SrBiVO₅ [No. 1] by ML-r²SCAN+rVV10 → average electron effective mass 3.1 mₑ
SrCaMn4P4 [Cc] by ML-r²SCAN → average electron effective mass 1.52 mₑ
WOF₃ [No. 8] by ML-r²SCAN+U+rVV10 → average electron effective mass 1.46 mₑ
NaYNbGaO₆ [No. 148] by ML-r²SCAN+rVV10 → average electron effective mass 3.2 mₑ
La2BiNiO6 [P-1] by ML-r²SCAN → average electron effective mass 1.27 mₑ
C6H18Cl2N2O4 [Pc] by ML-r²SCAN+rVV10 → average electron effective mass 3.7 mₑ
Mg₃Ni₄O₈ [No. 59] by ML-r²SCAN+U → average electron effective mass 1.62 mₑ
Y₃FeO₆ [No. 12] by ML-r²SCAN+U → average electron effective mass 25.5 mₑ
Pb2V3O9 [P1] by ML-r²SCAN+U → average electron effective mass 6.1 mₑ
Gd₅C₂Cl₉ [No. 14] by ML-r²SCAN+rVV10 → average electron effective mass 21.6 mₑ
TlMnF₄ [No. 14] by ML-r²SCAN+U → average electron effective mass 3.7 mₑ
SrCa₂ReN₄ [No. 31] by ML-r²SCAN → average electron effective mass 2.51 mₑ
Ca₂MnO₃ [No. 71] by ML-r²SCAN+U → average electron effective mass 0.51 mₑ
Pb₆(BP₄O₁₆)(PO₄) [No. 81] by ML-r²SCAN → average electron effective mass 1.22 mₑ
SbH₃ [No. 62] by ML-r²SCAN+rVV10 → average electron effective mass 0.50 mₑ
Pd₂SnS₁₂ [No. 1] by ML-r²SCAN+rVV10 → average electron effective mass 1.22 mₑ
CaRu2O6 [Pnma] by ML-HSE06 with spin-orbit coupling where it matters, over all directions → average electron effective mass 1.41 mₑ
KBrF₆ [No. 14] by ML-r²SCAN → average electron effective mass 7.9 mₑ
Cs₈Ce₆V₂H₁₂Se₁₁ [No. 4] by ML-r²SCAN → average electron effective mass 12.1 mₑ
Pr2Gd2Po3Se3 [Pmmn] by ML-r²SCAN+rVV10 → average electron effective mass 0.53 mₑ
LiBiSnS4 [P4/nnc] by ML-r²SCAN+rVV10 → average electron effective mass 0.40 mₑ
K₂LiCoH₆ [No. 58] by ML-r²SCAN+rVV10 → average electron effective mass 1.07 mₑ
NaLa3SnTe7 [P63] by ML-r²SCAN → average electron effective mass 0.72 mₑ
SrZnY₂Ga₂O₈ [No. 4] by ML-r²SCAN, over all directions → average electron effective mass 0.44 mₑ
O13H14FISr2 [P-1] by ML-r²SCAN+rVV10 → average electron effective mass 0.96 mₑ
K₂MoOCl₅ [No. 107] by ML-r²SCAN+U+rVV10 → average electron effective mass 5.3 mₑ
NaIO3 [Pna21] by ML-r²SCAN → average electron effective mass 1.24 mₑ
V₂Zn₃Cd₆Pd₃S₁₇ [No. 2] by ML-r²SCAN → average electron effective mass 3.0 mₑ
Tl(NO₃)₃·3H₂O [No. 148] by ML-r²SCAN+rVV10 → average electron effective mass 1.41 mₑ
Bi₂O₂BrCl [No. 99] by ML-r²SCAN+rVV10 → average electron effective mass 0.35 mₑ
Co3ScO8 [P63mc] by ML-r²SCAN+U → average electron effective mass 11.3 mₑ
NiSnP₂S₆ [No. 9] by ML-r²SCAN+rVV10 → average electron effective mass 5.2 mₑ